Surrogate-model predictions

* Hf0.5Zr0.5O2 in hafnia's polar orthorhombic form, with Hf and Zr in alternate (001) planes, silicon replacing a zirconium atom beside arsenic on the oxygen site: surrogate HSE06 (remark: shallow levels aren't counted) transition level above valence band (+3/+1) 2.48 eV
* ZnO (space group P63mc), Mo migration by the vacancy mechanism, wurtzite, on Zn's site, paired with a vacancy of Zn, charge -1: ML-estimated HSE06 migration energy 1.64 eV